Predictions of a model fitted to DFT

With an ML model of the study of a defect (r2SCAN, against HSE06's band edges), we obtain for a Fᵢ center in CaSnTe₂ (No. 123) (remark: further charges may be stable) a defect formation energy E_f (EF at midgap, most favorable chemical potentials) of 0.8 eV.
With ML-r2SCAN+rVV10, we obtain for Li2LaBiSe4 (P2/m) a bulk modulus B of 44 GPa.
Calculations on a SrCoH₃(241) slab (No. 15) with ML-r2SCAN+rVV10 yield an E_surf of 0.9 J/m².
With ML-r2SCAN+rVV10, we obtain for Zr as a dilute alloying solute in zinc metal (No. 166) a solution energy E_sol (elemental solute reference) of -0.3 eV.
Calculations on a Sb_Nd center in Nd₃Cu₃Sb₄ (No. 220) with ML-hybrid DFT (HSE06) (remark: further charges may be stable; 4f levels left out) yield a (0/−) charge transition level above the VBM of 0.6 eV.
Calculations on a Se_P center in Zn₁₆Si₁₆PN₃₁ (No. 1) with ML-hybrid DFT (HSE06) (remark: further charges may be stable) yield a (+/0) charge transition level above the VBM of 3.8 eV.
With ML-r2SCAN with HSE06 band edges, we obtain for diamond(001) contacted by Pt₂Ge (remark: this method failed a lab check) an electron barrier height of 4.6 eV.
Calculations on CdS(0001̄) contacted by YH₂ with ML-r2SCAN with HSE06 band edges (remark: this method failed a lab check) yield an electron barrier height of 0.0 eV.